{"formula": "CaYbAsCl", "sg": "I4/mmm", "xc": "ML-r2SCAN+rVV10", "energy of formation [eV/atom]": -2.0}
{"formula": "P21/c La2SiO5(100) deposited on Fd-3m Ge(110), fit 4", "xc": "ML-r2SCAN+rVV10 with HSE06 band edges", "valence offset (film less substrate) [eV]": -3.7}
{"formula": "Si2GePd3S9", "sg": "Pmmm", "case": "S-on-Si antisite defect, growth conditions giving the lowest defect formation energy", "xc": "ML-r2SCAN+rVV10 with HSE06 band edges", "remark": "further charges may be stable", "formation energy with Fermi level in mid gap [eV]": 2.4}
{"formula": "Rh(111)/NaTaO3(120) (orthorhombic perovskite type)", "xc": "ML-r2SCAN+rVV10 with HSE06 band edges", "electron barrier [eV]": 0.7}
{"formula": "InP–ZnxCd1−xSe (x = 0.4375) heterointerface, (001) orientation, at the in-plane lattice constant of Zn0.625Cd0.375Se", "xc": "ML-HSE06 with spin–orbit coupling", "remark": "this method failed a lab check", "hole barrier from the first layer into the second [eV]": 0.4}
{"formula": "Ce5Si3Ge", "sg": "P63/mcm", "xc": "ML-DFT (r2SCAN)", "plasma frequency [eV]": 1.3}
{"formula": "amorphous Mg54Al46 oxynitride with 20% N", "xc": "ML-DFT (r2SCAN)", "remark": "a learned potential made the glass", "predicted gap with tail states [eV]": 2.7}
{"formula": "Sb2As", "sg": "P-3m1", "xc": "ML-DFT (r2SCAN)", "predicted band gap [eV]": 0.0}
{"formula": "BiIr2O7", "sg": "Imma", "xc": "ML-r2SCAN+rVV10", "bulk modulus [GPa]": 160}
{"formula": "Ag2SnTe2S", "sg": "Cc", "case": "(130) face", "xc": "ML-DFT (r2SCAN)", "surface energy [J/m2]": 0.3}
{"formula": "Cd5OS4", "sg": "I-4m2", "case": "N on O's site", "xc": "ML-hybrid DFT (HSE06)", "remark": "further charges may be stable", "transition level above valence band (0/-1) [eV]": 1.5}
{"formula": "Ca0.5Pb0.5HfO3/CaZrO3 on Ba0.5Sr0.5HfO3(001)", "xc": "an ML model of a dielectric-dependent hybrid with spin–orbit coupling", "remark": "this method failed a lab check", "hole barrier from the first layer into the second [eV]": 1.3}
{"formula": "Ga8Se", "sg": "I4/mmm", "xc": "ML-hybrid DFT (HSE06)", "predicted band gap [eV]": 0.0}
{"formula": "Cs3Ca2Ti2Ni3Cl21", "sg": "P-3", "xc": "ML-hybrid DFT (HSE06)", "predicted band gap [eV]": 3.4}
{"formula": "Li2CaTiO4", "sg": "I-42m", "xc": "ML-DD-RSH-CAM with spin-orbit coupling", "predicted band gap [eV]": 8.2}
{"formula": "Th2NiP", "sg": "P21/m", "case": "(012) face", "xc": "ML-DFT (r2SCAN)", "adsorption energy of H by r2SCAN [eV]": -0.9}